A fitted model's guesses for possibly hypothetical materials (not calculations):

crystal  space group  theory  result
V₂FrSbCl₈  Pna2₁  ML-r2SCAN shifted to the HSE06 gap  double refraction at long wavelengths 0.07
Rh₆NiCr₅Mn₂  P4/mbm  ML-DFT-r2SCAN  energy of cohesion 4.5 eV/atom